K$_2$PdBrF$_3$ (space group Amm2, #38) / ML-DFT-r2SCAN / predicted E$_{gap}$ 1.54 eV